Estimated by a model fitted to DFT

We ran surrogate HSE06 on a H–vacancy defect pair (H_Ge–V_Ge) in zinc-blende Si0.5Ge0.5 (chemically ordered alloy) (remark: shallow levels aren't counted) and found that its charge-state transition level (0/-) referenced to the VBM is 0.19 eV.

We ran surrogate HSE06 on an Al–Ga defect pair (Al_C–Ga_C) in diamond (C) (remark: shallow levels aren't counted) and found that its charge-state transition level (-/2-) referenced to the VBM is 4.55 eV.

When the complex formed by the H interstitial and the vanadium interstitial in monoclinic ZrO2 (space group P21/c) is calculated with surrogate HSE06 (remark: shallow levels aren't counted), the charge-state transition level (2+/+) referenced to the VBM is 3.51 eV.

When Al on Ce's site next to P on Ce's site in ceria (CeO2) (space group Fm-3m) is calculated with ML-estimated HSE06 (remark: shallow levels aren't counted), the charge-state transition level (2-/4-) referenced to the VBM is 3.52 eV.